compound, symmetry, method, remark, result
a-La₀.₆Ca₀.₄O₁.₁₁N₀.₁₂/GaN interface, -, ML-r²SCAN with hybrid band edges, a learned potential made the glass; this method failed a lab check, conduction-band offset ΔEc (barrier for electrons) 0.91 eV
"In₀.₅Ga₀.₅As₀.₉₃₇₅Sb₀.₀₆₂₅/AlₓGa₁₋ₓAs (x = 0.25) heterojunction, coherently strained to (001)-oriented InP", -, ML-HSE06 + SOC, this method failed a lab check, VBO (In₀.₅Ga₀.₅As₀.₉₃₇₅Sb₀.₀₆₂₅ − Al₀.₂₅Ga₀.₇₅As) 0.06 eV
TiWB, Fmmm, ML-r2SCAN meta-GGA, -, modulus of elasticity in shear 170 GPa
PdSn₃/Si (111) contact, -, ML-r²SCAN with HSE06 band edges, this method failed a lab check, n-type barrier height 0.69 eV
glassy SiC₀.₆₁₃ (density 2.203 g/cm³), -, ML-r²SCAN+rVV10, a learned potential made the glass, elastic modulus 132 GPa
Nb₈ZnCu, No. 190, ML-r2SCAN meta-GGA, without LO-TO splitting, maximum zone-center phonon frequency (no LO-TO splitting) 257 1/cm
Li₅Fe₃Bi₂O₁₀, No. 1, "ML-HSE06, on the structure from r²SCAN+U", -, electronic part of the relative permittivity (εel) 4.72
Pt (001) on a Ta₂C (0001) substrate, -, ML-r²SCAN+rVV10, this method failed a lab check, ideal work of separation 6.35 J/m2